According to ML-r2SCAN+rVV10, ZnNiSi₂O₆ [C2/c] has a valence-band hole effective mass of 7.3 m0.

At the ML-r2SCAN level, NaCeAgS3 [P1] shows a valence-band hole effective mass of 2.00 m0.

According to ML-r2SCAN, Be₄SiSnAs₈ [P-1] has a valence-band hole effective mass of 0.37 m0.

According to ML-r2SCAN+U, SrMnZnMoF₉ [R3m] has a valence-band hole effective mass of 14.4 m0.

According to ML-r2SCAN+rVV10, Li2BeSiS4 [Pc] has a valence-band hole effective mass of 1.25 m0.

According to ML-r2SCAN+rVV10, Sr₃As₂ (strontium arsenide) [Pnma] has a valence-band hole effective mass of 1.03 m0.

According to ML-r2SCAN+rVV10, ScAsS₄ [P-1] has a valence-band hole effective mass of 1.65 m0.

According to ML-r2SCAN+rVV10, C8H8ClCuN2 [P-1] has a valence-band hole effective mass of 13.7 m0.

According to ML-r2SCAN+rVV10, CsCuZrSeS2 [Cmcm] has a valence-band hole effective mass of 0.53 m0.

At the ML-r2SCAN level, NdTa₇O₁₉ (neodymium heptatantalate) [P-6c2] shows a valence-band hole effective mass of 5.7 m0.

At the ML-r2SCAN level, Ce₂O(AsO₄)₂ [Cmce] shows a valence-band hole effective mass of 3.7 m0.

At the ML-r2SCAN level, Cs₈Np₂Te₅S₅ [Pbam] shows a valence-band hole effective mass of 3.19 m0.

At the ML-r2SCAN level, Y₅Mg₃Zr₃NbGeN₁₄ [P-1] shows a valence-band hole effective mass of 0.89 m0.

According to ML-r2SCAN, CaIn₂Se₄ [C2] has a valence-band hole effective mass of 0.93 m0.

According to ML-r2SCAN, BaDy₂O₄ [C2/c] has a valence-band hole effective mass of 3.6 m0.

According to ML-r2SCAN, Cs₃Gd₂DyAg₆F₁₈ [C2/m] has a valence-band hole effective mass of 9.9 m0.